{"compound": "Mg3HgS4(0001) surface", "space_group": "P-3", "method": "ML-r²SCAN", "valence band maximum below the vacuum level [eV]": 6.42}
{"compound": "BaSr2CaS4", "space_group": "P2/m", "method": "ML-r2SCAN and r2SCAN+rVV10", "εs": 11.7}
{"compound": "Nb15PN20", "space_group": "Cm", "method": "ML-LDA", "bulk elastic modulus [GPa]": 292}
{"compound": "BiMgS2Br", "space_group": "C2/m", "method": "ML-r²SCAN", "formation enthalpy [eV atom⁻¹]": -1.07}